Rough figures, taken from calculations and perturbed at random.

With approximate r²SCAN, the unrelaxed work of separation for Al₂O₃ with an IrRe overlayer (remark: a learned potential made the glass) is about 1.88 J/m².
For Te in place of Ge or Si at the interface of Ge on Si(001) (0.84×10¹⁴ per cm²), approximate r²SCAN gives the segregation energy (from the interior of Si) as about 0.03 eV.
Applied to a F atom occupying an O lattice site neighboring a Sc atom occupying a Hf lattice site (F(O)–Sc(Hf)) in baddeleyite-type hafnium dioxide, approximate HSE06 gives the binding energy (positive if they attract) (between neutral defects) as about 5.77 eV.
Q: What is the approximate r²SCAN+rVV10 with HSE06 band edges valence offset (film less substrate) for the cubic LaAlO₃(110)/SrTa₂O₆(001) heterojunction? A: about 1.10 eV.
Result for interstitial B in the amorphous film of an a-Ti₀.₃₃(Si,Ge)0.67/Si₀.₅Ge₀.₅ contact (site 2, coordinated by 1 Ti, sample 4), approximate r²SCAN (Ansatz, unrelaxed, k points: 4) level, segregation energy from the bulk: -0.2 eV.
Going by approximate r²SCAN, the segregation energy (from the interior of GaN) for Sc substituting for Al or Ga at the Al₀.₂₅Ga₀.₇₅N/GaN(0001) interface (2.85×10¹⁴ per cm²) should be -0.02 eV.
Approximate HSE06 | a Mg atom occupying a Ga lattice site neighboring a Te atom occupying an As lattice site (Mg(Ga)–Te(As)) in gallium(III) arsenide | binding energy (positive if they attract) (between neutral defects) | about 1.6 eV
Approximate r²SCAN | a Fe atom occupying a Ga lattice site neighboring a S atom occupying an O lattice site (Fe(Ga)–S(O)) in beta-gallia (C2/m) (remark: Fe_Ga–S_O(+5) may not be converged; the host may rearrange around Fe_Ga–S_O(+5); S_O(+4) may not be converged; the host may rearrange around S_O(+4)) | binding energy (positive if they attract) (Fe_Ga(+1) + S_O(+4) → Fe_Ga–S_O(+5)) | -0.5 eV
Result for migration of the Zn(Ta)–V(Ta) pair in bcc tantalum metal (Im3̄m), approximate r²SCAN level, migration barrier (in all three dimensions): 1.3 eV.
Approximate HSE06 puts the binding energy (positive if they attract) (between neutral defects) for a C atom occupying a N lattice site neighboring a P atom occupying a Si lattice site (C(N)–P(Si)) in β-silicon nitride (P6₃/m) at about 4.21 eV.
The predicted binding energy (positive if they attract) (between neutral defects) for a Be atom occupying an Al lattice site neighboring a Mg atom occupying an Al lattice site (Be(Al)–Mg(Al)) in aluminum nitride, using approximate HSE06, is about -0.22 eV.
Method: approximate r²SCAN+rVV10 with HSE06 band edges; property: electron barrier from the lower sheet into the upper; structure: BN on SnS; value: about 1.81 eV.
The approximate r²SCAN (Ansatz, relaxing) result for the segregation energy per defect of a Σ5(210) CSL boundary in Co decorated with F at interstice no. 1 is -1.6 eV.
The table lists the approximate r²SCAN (Ansatz, on VASP's structure, k points: 4) shift of the electron barrier for sample 1 of Si₀.₅Ge₀.₅ contacted by amorphous Ti₀.₆₂(Si,Ge)0.38 with the Si atom at site 2 of plane 4 (adjacent to 2 Ge and 2 Si) replaced by B as about 0.57 eV.
The approximate r²SCAN+rVV10 with HSE06 band edges result for the valence offset (film less substrate) of the InGaP₂(112) [zincblende (110)]/trigonal Si₃N₄(101̄0) heterojunction is about 1.29 eV.
Density functional theory with approximate HSE06 puts the binding energy (positive if they attract) (between neutral defects) for a Zn atom occupying an In lattice site neighboring a Zr atom occupying an In lattice site (Zn(In)–Zr(In)) in bixbyite indium sesquioxide at about 2.7 eV.
Approximate HSE06 metastable transition level below conduction band (+5/+4) for a Mg atom occupying a Ga lattice site neighboring a P atom occupying a N lattice site (Mg(Ga)–P(N)) in gallium(III) nitride (remark: Mg_Ga–P_N(+5) may not be converged; Mg_Ga–P_N can rearrange into a lower defect): about 1.4 eV.
